# A fitted model's guesses for materials that may not exist

[ML-r2SCAN+rVV10] LiSr2GaS4 in P21/m: atomisation energy per atom = 4.41 eV/atom
[ML-DFT-r2SCAN] TiNb2C2 in C2/m: atomisation energy per atom = 7.27 eV/atom
[ML-DFT-r2SCAN] Zn4Cu6Ru5O25 in P-1: atomisation energy per atom = 4.30 eV/atom
[ML-DFT-r2SCAN] La8Nb in I4/mmm: atomisation energy per atom = 4.09 eV/atom
[ML-r2SCAN+rVV10] Rb3Sr2Cl7 in I4/mmm: atomisation energy per atom = 3.86 eV/atom
[ML-r2SCAN+rVV10] SrMg3AlGaTe4Se3 in P-1: atomisation energy per atom = 3.59 eV/atom
[ML-DFT-r2SCAN] Ca3Mg4Ga4 in Immm: atomisation energy per atom = 2.56 eV/atom
[ML-DFT-r2SCAN] PtBe2B2 in Pmmn: atomisation energy per atom = 5.36 eV/atom
[ML-DFT-r2SCAN] Mo2F6Pt in Fmmm: atomisation energy per atom = 4.50 eV/atom
[ML-DFT-r2SCAN] Zr3NiOIrAl3 in P-6: atomisation energy per atom = 5.99 eV/atom
[ML-r2SCAN+rVV10] LiCdAl3As4 in Pbcn: atomisation energy per atom = 3.44 eV/atom
[ML-DFT-r2SCAN] CsRb2SF in Pna21: atomisation energy per atom = 3.07 eV/atom
[ML-DFT-r2SCAN] Mo2RhB2 in Immm: atomisation energy per atom = 6.26 eV/atom
[ML-DFT-r2SCAN] PdAu2Bi in Cmcm: atomisation energy per atom = 3.40 eV/atom
[ML-DFT-r2SCAN] Y2Ni2Be7Ge in Amm2: atomisation energy per atom = 4.34 eV/atom
[ML-DFT-r2SCAN] YScGeSe in P-3m1: atomisation energy per atom = 5.15 eV/atom
[ML-DFT-r2SCAN] Ru3OsSi4 in R3: atomisation energy per atom = 6.32 eV/atom
[ML-r2SCAN+rVV10] C4H18Ca2Cl4O8 in P21/c: atomisation energy per atom = 4.11 eV/atom
[ML-DFT-r2SCAN] Zn2Rh5SiTe2 in P4/mbm: atomisation energy per atom = 4.36 eV/atom
[ML-r2SCAN+rVV10] N29Te4 in P-1: atomisation energy per atom = 3.96 eV/atom
[ML-DFT-r2SCAN] Ca5Pt2 in C2/c: atomisation energy per atom = 3.83 eV/atom
[ML-DFT-r2SCAN] Ba8Sr2In in P-1: atomisation energy per atom = 2.13 eV/atom
[ML-r2SCAN+rVV10] Cr2MoHg in Fm-3m: atomisation energy per atom = 3.20 eV/atom
[ML-DFT-r2SCAN] La2Pd2Ga3 in C2/m: atomisation energy per atom = 4.26 eV/atom
[ML-DFT-r2SCAN] Al3Cu11Ni7Rh in F-43m: atomisation energy per atom = 4.33 eV/atom
[ML-DFT-r2SCAN] K4(SeAs)(CO3) in C2/c: atomisation energy per atom = 3.98 eV/atom
[ML-DFT-r2SCAN] Sm2YZrSn3Pd4 in P-1: atomisation energy per atom = 4.94 eV/atom
[ML-DFT-r2SCAN] Y5Sb4Ge in R-3m: atomisation energy per atom = 4.74 eV/atom
[ML-DFT-r2SCAN] Zr5Ta4C5N4 in I4/mmm: atomisation energy per atom = 7.74 eV/atom
[ML-DFT-r2SCAN] La4AuAl3 in Pmm2: atomisation energy per atom = 4.25 eV/atom
[ML-DFT-r2SCAN] Zr12Au4C9Bi6 in P-31m: atomisation energy per atom = 6.03 eV/atom
[ML-DFT-r2SCAN] Ba24Mn4In3Pd2Rh3 in P2/m: atomisation energy per atom = 2.84 eV/atom